amorphous As20Ge80 was studied in an ML model of a learned potential, where its dens. equals 4.90 g/cm^3.
Within an ML model of a learned potential, a-Si0.39Al0.36Y0.25O1.7 is found to have a dens. of 3.25 g/cm^3.
Within an ML model of a learned potential, a-Te0.37S0.24Sb0.18Al0.11Ge0.1 is found to have a dens. of 4.77 g/cm^3.
a-Te0.38Ge0.36As0.14Ga0.12 was studied in an ML model of a learned potential, where its dens. equals 5.19 g/cm^3.
Within an ML model of a learned potential, amorphous Sb31Ga13Se56 is found to have a dens. of 5.16 g/cm^3.
Within an ML model of a learned potential, a-Sb0.44S0.23Ga0.2Si0.13 is found to have a dens. of 4.65 g/cm^3.
amorphous Ga83Sr17 oxide was studied in an ML model of a learned potential, where its dens. equals 4.23 g/cm^3.
a-Al0.72Mg0.24Ta0.04O1.42 was studied in an ML model of a learned potential, where its dens. equals 3.24 g/cm^3.